Estimates, from a fitted model

Columns: ML-estimated band gap [eV]; ML-estimated Debye temperature [K]; ML-estimated ΔH_f [eV/atom]; ML-estimated heat conductivity [W/(m K)]; ML-estimated bulk modulus [GPa]
CdI₁.₂₅Cl₀.₇₅ (#156) 4.04, 140, -0.9, 0.85, 21.1
In0.09Ga0.8As0.2P0.91 1.87, 380, -0.45, 7.2, 77
zirconium nitride fluoride 3.14, 510, -2.8, 6.5, 167
sodium indium vanadium oxide (Na₃In₃V₄O₁₆) 3.01, 430, -2.3, 3.49, 77
sodium aluminum arsenide (Na₃AlAs₂) (#14) 1.36, 260, -0.63, 1.59, 29.0
Ba1 In2 O9 P2 (#36) 4.33, 380, -2.6, 2.35, 74
calcium magnesium beryllium nitride (CaMgBeN₂) 3.40, 660, -1.1, 5.7, 105
Tb₂O₀.₁₂S₂.₈₈ (#62) 2.69, 290, -2.4, 1.55, 88